ML estimates for possibly hypothetical materials.

Calculations on the Ca2ScMoO6(110) surface (space group I4/mmm) (from the bulk band edges) with ML-hybrid DFT (HSE06) yield an IP of 3.98 eV.

With ML-hybrid DFT (HSE06), we obtain for the SrCaMg5VO8(112) surface (space group P21) (from the bulk band edges) an IP of 2.83 eV.

Calculations on the Ca11As4Se5(100) surface (space group P-1) (from the bulk band edges) with ML-hybrid DFT (HSE06) yield an IP of 4.03 eV.

With ML-hybrid DFT (HSE06), we obtain for the ordered Ga0.5In0.5P(102) surface (space group I-42d) (from the bulk band edges) an IP of 5.61 eV.

Calculations on the CaMg2SbAs(01-13) surface (space group P3m1) (from the bulk band edges) with ML-r2SCAN+rVV10 yield an IP of 3.96 eV.

With ML-hybrid DFT (HSE06), we obtain for the CsUP3O11(100) surface (space group P21/c) (from the bulk band edges) an IP of 8.81 eV.

Calculations on the Cs4Cu2Cd5S8(-111) surface (space group P-1) (from the bulk band edges) with ML-r2SCAN+rVV10 yield an IP of 4.11 eV.

With ML-hybrid DFT (HSE06), we obtain for the Pb3SCl3Br(100) surface (space group P21/m) (from the bulk band edges) an IP of 6.98 eV.